Compound; Symmetry; System; Theory; Remark; Result
SrAg₂SnTe₂S₂; C2; -; ML-r2SCAN+rVV10; -; mean electron mass 0.30 electron masses
Ba12V6Bi2Sb2O35; P1; -; ML-HSE06 hybrid DFT; -; predicted band gap 4.42 eV
strontium boroarsenate; P3₁21; -; ML-r2SCAN+rVV10; -; energy of formation -2.42 eV per atom
CoTiO₄; I4₁md; (103) surface plane; ML-r2SCAN meta-GGA; -; surface energy 1.05 J/m²
MgIn₃Sb₂Te₂; P4̄m2; (001) surface plane; an ML model of the study of adsorption in HSE06+D4 (starting from r2SCAN+rVV10's structures); -; adsorption energy of S by HSE06+D4 0.04 eV
Co host with S solute at T = 750 K; -; -; ML-r2SCAN meta-GGA; -; free energy of segregation to grain boundaries -1.03 eV
Ra₅GaTi₄O₁₅; Cm; -; ML-HSE06 hybrid DFT; -; predicted band gap 0.40 eV
zinc gallium telluride; I4̄; -; ML-r2SCANh; -; predicted band gap 1.94 eV
Sr₂YGeN₃; P1; -; ML-r2SCAN meta-GGA; -; predicted band gap 0.37 eV
MgVRh₄O₉; Cmcm; -; ML-r2SCAN meta-GGA; -; static permittivity 13.7
La on top of a-ZrO₂; -; -; ML-r2SCAN meta-GGA; "a learned potential made the glass; this method failed a lab check"; effective work function 3.60 eV
Sr2LuGe6; P6/mmm; -; ML-r2SCAN meta-GGA; -; energy of formation -0.44 eV per atom